Properties predicted by machine learning for real and hypothetical materials (not calculations).

InSnSe3 (P-1, triclinic) was studied in ML-r2SCAN+rVV10, from the Fermi surface, where its average Drude plasma frequency equals 2.40 eV.

Within ML-HSE06+SOC, the junction between InP and Al0.3125In0.6875As, (001) orientation, at the in-plane lattice constant of Al0.6875Ga0.3125Sb (remark: this method failed a lab check) is found to have a band offset CBM(second layer) − CBM(first layer) of -0.06 eV.

V2B3 (010) on monoclinic HfO2 (111) was studied in ML-r2SCAN+rVV10 with HSE06 band edges (remark: this method failed a lab check), where its n-type Schottky barrier equals 1.52 eV.

Within ML-HSE06+SOC, Si0.375Ge0.625/In0.125Al0.3125Ga0.5625As0.5625Sb0.4375 on InP(001) (remark: this method failed a lab check) is found to have a band offset CBM(second layer) − CBM(first layer) of 0.51 eV.